Machine-learning estimates for possibly hypothetical materials (not calculations).

Ti3Sb on AlGaN2(0001) / ML-r2SCAN with HSE06 band edges (remark: this method failed a lab check) / ΦBn: 0.87 eV
(010)-oriented Ca7Ti3Al37V14W surface (No. 71) / ML-r2SCAN / specific surface energy: 1.51 J m-2
LaSe2S (No. 63) / ML-r2SCAN+rVV10 / E_form: -1.64 eV per atom
Cu2SiBr3 (No. 9), at T = 300 K / ML-r2SCAN / phonon thermal conductivity of the isotopically pure crystal: 0.46 W/m-K